Estimated by a model fitted to DFT

Task: estimate the surrogate HSE06 result for Ca on Zr's site next to Si on O's site in HfZrO4 [Pc] (an ordered alloy) (remark: shallow levels aren't counted).
Answer: (3−/4−) transition level above the valence band 3.95 eV

Q: What does ML-estimated HSE06 give for Lu on Cu's site next to Zr on Cu's site in Cu2O [Pn-3m]?
A: The binding energy of the complex (isolated defects minus complex) for neutral pair from neutral constituents is 0.28 eV.

Q: What does ML-predicted HSE06 give for the Re–C complex (Re_Si–C_i) in 4H-silicon carbide (remark: shallow levels aren't counted)?
A: The (0/−) acceptor level above the valence band is 2.19 eV.

Q: What does ML-HSE06 give for Se on O's site next to W on Zr's site in monoclinic ZrO2 [P21/c]?
A: The binding energy of the complex (isolated defects minus complex) for (Se_O–W_Zr)²⁺ formed from Se_O⁰ + W_Zr²⁺ is 0.5 eV.

Q: What does ML-estimated HSE06 give for Mn on Ga's site next to Se on N's site in wurtzite GaN [P63mc]?
A: The binding energy of the complex (isolated defects minus complex) for n-type limit, EF = Ec is 0.87 eV.

Q: What does ML-HSE06 give for the Be–S complex (Be_Hf–S_O) in baddeleyite-type hafnium oxide?
A: The binding energy of the complex (isolated defects minus complex) for neutral pair from neutral constituents is 4.46 eV.

Q: What does estimated HSE06 give for the Sr–Zn complex (Sr_Y–Zn_Y) in bixbyite yttrium oxide (remark: shallow levels aren't counted)?
A: The (−/2−) double acceptor level above the valence band is 1.46 eV.

Q: What does ML-predicted HSE06 give for Cl on O's site next to P on O's site in hexagonal La2O3 [P-3m1]?
A: The binding energy of the complex (isolated defects minus complex) for EF = Ev + Eg/2 is 0.38 eV.

Task: estimate the surrogate HSE06 result for a substitutional Ga impurity at the O site neighboring the vanadium interstitial in hexagonal germanium dioxide.
Answer: binding energy of the complex (isolated defects minus complex) for (Ga_O–vanadium_i)⁵⁺ formed from Ga_O³⁺ + vanadium_i²⁺ -1.52 eV

Task: estimate the ML-predicted HSE06 result for the W–H complex (W_Ga–H_i) in beta-gallium oxide (remark: shallow levels aren't counted).
Answer: (2+/+) double donor level above the valence band 3.13 eV

Q: What does ML-predicted HSE06 give for the Mg–Pd complex (Mg_C–Pd_C) in diamond (carbon) (remark: shallow levels aren't counted)?
A: The (−/2−) double acceptor level above the valence band is 4.9 eV.

Task: estimate the estimated HSE06 result for Ag on Si's site next to Ga on Si's site in diamond cubic Si [Fd-3m] (remark: shallow levels aren't counted).
Answer: (0/−) acceptor level above the valence band 0.66 eV